# A fitted model's guesses for materials that may not exist (not simulated directly)

crystal  functional  remark  predicted optical gap E_opt from Tauc extrapolation [eV]
amorphous Si94H6 oxynitride with 51% N  ML-r2SCAN with HSE06's shift  a learned potential made the glass; this method failed a lab check  5.09
amorphous Al52B35Ca13 oxynitride with 7% N  ML-r2SCAN with HSE06's shift  a learned potential made the glass; this method failed a lab check  5.93
amorphous Ni78Ge22 oxide  ML-r2SCAN with HSE06's shift  a learned potential made the glass; this method failed a lab check  3.84
a-Hf₀.₃₉Al₀.₃₂Si₀.₂₉O₁.₄₅₅N₀.₂₅₇  ML-r2SCAN with HSE06's shift  a learned potential made the glass; this method failed a lab check  4.74
amorphous 62.1Ta₂O₅–32Bi₂O₃–5.8ZrO₂ (mol%)  ML-r2SCAN with HSE06's shift  a learned potential made the glass; this method failed a lab check  4.21
amorphous 45.7SrO–40SiO₂–14.3Al₂O₃ (mol%)  ML-r2SCAN with HSE06's shift  a learned potential made the glass; this method failed a lab check  5.83
amorphous 66.7SiO₂–22.2SrO–11.1P₂O₅ (mol%)  ML-r2SCAN with HSE06's shift  a learned potential made the glass; this method failed a lab check  6.98
a-Ti₅Te₉₅  ML-r2SCAN with HSE06's shift  a learned potential made the glass; this method failed a lab check  0.51
amorphous 24.2B₂O₃–38.5BaO–37.3ZrO₂ (mol%)  ML-r2SCAN with HSE06's shift  a learned potential made the glass; this method failed a lab check  5.52
amorphous 38.1Ta₂O₅–20.6Al₂O₃–25.4HfO₂–15.9ZrO₂ (mol%)  ML-r2SCAN with HSE06's shift  a learned potential made the glass; this method failed a lab check  4.86
amorphous zinc aluminum boron oxynitride (Al/(Zn+Al+B) = 0.13, B/(Zn+Al+B) = 0.03, N/(N+O) = 0.08)  ML-r2SCAN with HSE06's shift  a learned potential made the glass; this method failed a lab check  2.44
amorphous Ta52Te48 oxide  ML-r2SCAN with HSE06's shift  a learned potential made the glass; this method failed a lab check  3.96